Estimated by a model fitted to DFT

zinc-blende GaAs in F-43m, Nb on Ga's site next to Te on As's site by ML-predicted HSE06 => binding energy of the +1 complex 0.32 eV